# Neural-network predictions for real and hypothetical materials

crystal  space group  case  method  unrelaxed formation energy E_f [eV]
orthorhombic Ca12Ti2In9Si3Ge12  Cmce, #64  neutral vacancy on the Ca sublattice (V_Ca), Ca-rich regime  ML-r²SCAN  2.79
orthorhombic Au2CuFe16  P212121, #19  neutral vacancy on the Cu sublattice (V_Cu), Cu-rich regime  ML-r²SCAN  1.45
trigonal CuMoTeO6  P-31c, #163  neutral vacancy on the O sublattice (V_O), O-rich regime  ML-r²SCAN  2.65
monoclinic HfO2  C2/c, #15  neutral vacancy on the O sublattice (V_O), O-rich regime  ML-r²SCAN+rVV10  6.8
tetragonal SrRh2Si2  I4/mmm, #139  neutral vacancy on the Si sublattice (V_Si), Si-rich regime  ML-r²SCAN  3.36
tetragonal Ir3Ge  I4/mcm, #140  neutral vacancy on the Ge sublattice (V_Ge), Ge-rich regime  ML-r²SCAN  3.15
Y2PdSi3  P6/mmm  neutral Pd vacancy, Pd-rich  ML-r²SCAN  2.56
orthorhombic Sc2Mo3O12  -  neutral vacancy on the O sublattice (V_O), O-rich regime  ML-r²SCAN  5.7
filled skutterudite SrRu4Sb12  -  neutral vacancy on the Ru sublattice (V_Ru), Ru-rich regime  ML-r²SCAN  1.84
Sm3B2N5  P21/c  neutral Sm vacancy, Sm-rich  ML-r²SCAN  10.6
hexagonal NbAu2  P6/mmm, #191  neutral vacancy on the Au sublattice (V_Au), Au-rich regime  ML-r²SCAN  1.84
monoclinic Hf3Se4  C2/m, #12  neutral vacancy on the Hf sublattice (V_Hf), Hf-rich regime  ML-r²SCAN  0.89
YGa12  I4/mmm  neutral Ga vacancy, Ga-rich  ML-r²SCAN  0.397
TaV3Ga2C3  P1  neutral Ga vacancy, Ga-rich  ML-r²SCAN  1.97
Rb2W3O9(SeO3)  Cm  neutral Se vacancy, Se-rich  ML-r²SCAN  9.1
tetragonal LaAlSiN  P4/nmm, #129  neutral vacancy on the Si sublattice (V_Si), Si-rich regime  ML-r²SCAN  1.40
hexagonal Pd  P63/mmc, #194  neutral Pd vacancy (V_Pd), Pd-rich regime  ML-r²SCAN  1.25
hexagonal Al4SiC4  P63mc, #186  neutral vacancy on the Al sublattice (V_Al), Al-rich regime  ML-r²SCAN  6.1
orthorhombic Mg5P2Te2  Pbam, #55  neutral vacancy on the Te sublattice (V_Te), Te-rich regime  ML-r²SCAN+rVV10  4.01
trigonal CaRh2P2  P-3m1, #164  neutral vacancy on the Rh sublattice (V_Rh), Rh-rich regime  ML-r²SCAN  1.89
monoclinic Na2Ce(PO4)2  C2/c, #15  neutral vacancy on the Na sublattice (V_Na), Na-rich regime  ML-r²SCAN  5.4
rhombohedral Ge4IrPd3  R-3m, #166  neutral vacancy on the Pd sublattice (V_Pd), Pd-rich regime  ML-r²SCAN  1.44
Lu5Ga5Ir  P-6m2  neutral Lu vacancy, Lu-rich  ML-r²SCAN  2.96
orthorhombic RuN2  Pnnm, #58  neutral vacancy on the Ru sublattice (V_Ru), Ru-rich regime  ML-r²SCAN  3.28
BaFe2AsN  Cmcm  neutral N vacancy, N-rich  ML-r²SCAN  3.03
tetragonal Ge3B2  P4/mbm, #127  neutral vacancy on the Ge sublattice (V_Ge), Ge-rich regime  ML-r²SCAN  2.26
cubic Mn3Ir  Pm-3m, #221  neutral vacancy on the Ir sublattice (V_Ir), Ir-rich regime  ML-r²SCAN  3.06
Ni2Ag3As  Fd-3m  neutral As vacancy, As-rich  ML-r²SCAN  2.28
monoclinic Ta2O5  C2/c, #15  neutral vacancy on the O sublattice (V_O), O-rich regime  ML-r²SCAN  6.5
orthorhombic YNiSi  Pnma, #62  neutral vacancy on the Y sublattice (V_Y), Y-rich regime  ML-r²SCAN  3.91
monoclinic Nb10C7  C2/m, #12  neutral vacancy on the Nb sublattice (V_Nb), Nb-rich regime  ML-r²SCAN  4.53
orthorhombic BaPtIn  Pnma, #62  neutral vacancy on the In sublattice (V_In), In-rich regime  ML-r²SCAN  1.93